Estimates from a network trained on simulations for known or invented materials (not calculations).

We ran ML-RPBE on an Al4 Cr1 Zr1(0 0 1) slab in Pmma and found that its adsorption energy of CH₃ calculated with the RPBE functional is 0.5 eV.